compound & symmetry & functional & estimated bandgap energy [eV] \\
\hline
S$_{19}$Y$_{10}$ & P4$_2$/n & ML-evGW0 & 1.51 \\
AgCrLiO$_4$ & P6$_3$ & ML-HSE06 & 3.16 \\
NiPS$_4$ & C2/m & ML-HSE06 & 0.00 \\
C$_4$HgOsRe$_4$Ti$_2$W & P4mm & ML-HSE06 & 0.00 \\
O$_6$Pt$_3$Ru & P2/m & ML-HSE06 & 0.00 \\
Ba6Sr3Pb3Mg6Sn6Sb2S32 & P1 & ML-HSE06 & 2.24 \\
CdSbScTe & P3m1 & ML-HSE06 & 0.92 \\
Cl$_4$Na$_2$Zn & P2$_1$/c & ML-HSE06 & 5.99 \\